| compound | space group | theory | predicted energy band gap [eV] |
|---|---|---|---|
| BaScCeAsF4 | P3m1, #156 | ML-hybrid DFT (HSE06) | 0.35 |
| KPbF3 | Pnma | ML-hybrid DFT (HSE06) | 5.12 |
| CaAg3As2 | C2/m, #12 | ML-hybrid DFT (HSE06) | 0.00 |
| RbNaWF6 | Cmce, #64 | ML-hybrid DFT (HSE06) | 2.39 |
| LiNbW3Se2S6 | P6_3/mmc, #194 | ML-hybrid DFT (HSE06) | 1.42 |
| Sc4Cr2O9 | P-3c1, #165 | ML-PBE0 | 5.62 |
| CsSr4YAs4 | Pmc2_1, #26 | an ML model of an optimally tuned hybrid with spin-orbit coupling | 1.93 |
| SnSe | C2, #5 | ML-DD-r2SCANH with spin-orbit coupling | 0.99 |
| vanadomalayaite (CaVSiO5) | - | ML-hybrid DFT (HSE06) | 2.49 |
| AuS2O6Cl2 | P-1 | ML-hybrid DFT (HSE06) | 2.19 |
| Ge2VO6 | C2/c, #15 | ML-hybrid DFT (HSE06) | 2.84 |
| Ti5Sn4 | P6_3/mcm, #193 | ML-hybrid DFT (HSE06) | 0.00 |
| LiIn2PSe2 | I-4m2 | ML-G0W0 with spin-orbit coupling | 2.06 |
| CaMnCl4 | C2/m, #12 | ML-HSE06+D3 | 5.27 |
| ThNb2O7 | C2/m | ML-DD-RSH-CAM with spin-orbit coupling | 4.71 |
| BaSrBe4N4 | P4/nbm, #125 | ML-hybrid DFT (HSE06) | 2.51 |